monoclinic UZr₅C₆ (C2/m), (101̄) surface by ML-DFT-r2SCAN => surface energy per unit area 1.6 J/m2
monoclinic Nb₃AsO₆ (Pc), (010) surface by ML-r2SCAN+rVV10 => surface energy per unit area 0.9 J/m2
orthorhombic Sc₄CdTa (Cmmm), (110) surface by ML-DFT-r2SCAN => surface energy per unit area 1.3 J/m2
monoclinic SrY₂Si₂O₇F₂ (P2₁), (101̄) surface by ML-DFT-r2SCAN => surface energy per unit area 1.0 J/m2
triclinic Co₂₇Ag₁₃ (P1), (012) surface by ML-DFT-r2SCAN => surface energy per unit area 1.4 J/m2
tetragonal Ni₂RhSi₆ (I4/mmm), (001) surface by ML-DFT-r2SCAN => surface energy per unit area 1.5 J/m2
hexagonal Ti₇V₉N₁₈ (P6₃/mmc), (101̄1) surface by ML-DFT-r2SCAN => surface energy per unit area 2.5 J/m2
monoclinic potassium lanthanum tetraphosphate (KLaP₄O₁₂) (P2₁), (100) surface by ML-DFT-r2SCAN => surface energy per unit area 0.5 J/m2
tetragonal Rb₂PbP₄O₁₂ (I4̄), (001) surface by ML-DFT-r2SCAN => surface energy per unit area 0.4 J/m2
SmNi3B (P4mm), (112) surface by ML-DFT-r2SCAN => surface energy per unit area 1.8 J/m2
orthorhombic Y₁₂Mn₂Al₃Se₁₈O₅ (Pnma), (021) surface by ML-DFT-r2SCAN => surface energy per unit area 0.7 J/m2
monoclinic Mg₇Cu₃Sb₆Au₃ (C2/m), (110) surface by ML-DFT-r2SCAN => surface energy per unit area 0.6 J/m2